Estimated by a model fitted to DFT

a hexagonal Ti(10-10)/cubic SrTe(100) stack was studied in ML-r²SCAN+rVV10 (remark: this method failed a lab check: work of separation), where its work of separation W_sep equals 1.41 J m⁻².
a cubic Pd13Te3(100)/cubic TaIr3(100) stack was studied in ML-r²SCAN+rVV10, where its work of separation W_sep equals 4.91 J m⁻².
an orthorhombic PdGe(011)/B2 ErMg(100) stack was studied in ML-r²SCAN+rVV10, where its work of separation W_sep equals 3.25 J m⁻².
Im-3m W(110) on Pm-3n Nb3Ge(100) was studied in ML-r²SCAN+rVV10, where its work of separation W_sep equals 4.64 J m⁻².